| Crystal | Functional | Remark | Result |
|---|---|---|---|
| Ca3Ti2O7 (100) grown on GeF2 (100) | ML-r2SCAN+rVV10 with HSE06 band edges | - | valence band discontinuity ΔE_v (positive if higher in Ca3Ti2O7) -0.59 eV |
| SrZr on amorphous Al2O3 | ML-r2SCAN meta-GGA | a learned potential made the glass | unrelaxed W_ad 2.52 J/m^2 |